| formula | symmetry | case | theory | m_e* [m_e] |
|---|---|---|---|---|
| tetragonal TiHgZnO4 | P4122 | carriers: electrons | ML-HSE06 with spin-orbit coupling where it matters | 0.41 |
| cubic RaGeO3 | P-43m | - | ML-r2SCAN, without spin-orbit coupling, over all directions | 0.36 |